ML estimates for known or invented materials (not simulated directly).

* O₃Pt₈Ga in R3m: ML-r2SCAN meta-GGA unscreened free-electron (Drude) plasma energy 3.3 eV
* SrRhGa₄ in Cmcm: ML-r2SCAN meta-GGA unscreened free-electron (Drude) plasma energy 4.8 eV